Calculated results with some random noise added

## alpha-quartz SiO2 in P3221, N on O's site next to a vacancy of O
approximate HSE06 results
remark: N_O–v_O(+2) has rearranged away from the named sites; N_O–v_O(+1) has rearranged away from the named sites
ε(+2/+1) above the valence band maximum: 0.6 eV

## crystalline InGaZnO4, with Ga and Zn ordered in rows, Mg on Zn's site next to W on In's site
approximate HSE06 results
remark: Mg_Zn–W_In(+3) may not be converged
position of the +3/+2 level above the VBM: 2.04 eV

## wurtzite AlN, Ga substituting for Al as a nearest neighbour of Si occupying one Al site
approximate HSE06 results
ε(+1/-1) referenced to the valence band edge: 5.07 eV

## monoclinic HfO2, Si on Hf's site next to Ta on Hf's site
approximate HSE06 results
transition level above valence band (+2/+1): 0.39 eV